Surrogate-model predictions

- diamond cubic Si [Fd-3m], N on Si's site next to interstitial Si: surrogate HSE06 pair binding energy for N_Si× + Siᵢ• -> (N_Si–Siᵢ)• (positive if bound) 3.59 eV